Ca3Y3Ge4 [Amm2] was studied in ML-r2SCAN, where its G equals 44.8 GPa.
Fe2Pd2Pt5 [P4mm] was studied in ML-r2SCAN, where its G equals 81 GPa.
BaTa2O6 [P42/mnm] was studied in ML-r2SCAN+rVV10, where its G equals 73 GPa.
Within ML-r2SCAN, triclinic SrTh(PO₄)₂ [P-1] is found to have a G of 44.8 GPa.